| compound | functional | remark | result |
|---|---|---|---|
| hexagonal ZnO(11-20)/trigonal GeO₂(10-10) heterojunction | ML-r2SCAN+rVV10 with HSE06 band edges | - | valence band lineup (ZnO measured from GeO₂) 1.53 eV |
| amorphous As30Nb19Ga29Se22 | ML-r2SCAN+rVV10 | a learned potential made the glass | mass density 5.50 g/cc |
| amorphous As₄₅La₃₈Se₁₇ | ML-r2SCAN+rVV10 | a learned potential made the glass | elastic modulus 49.6 GPa |
| amorphous B₀.₅₉Ga₀.₄₁O₁.₅ | ML-r2SCAN with HSE06's shift | a learned potential made the glass; this method failed a lab check | estimated Tauc-plot optical bandgap 5.20 eV |